{"formula": "SrLaDyAs2S", "sg": "Cmcm", "xc": "ML-r2SCAN+rVV10 and r2SCAN", "electron polaron binding energy [meV]": 26}
{"formula": "CaZnV2O7", "sg": "P21/c", "xc": "ML-r²SCAN", "electron polaron binding energy [meV]": 313}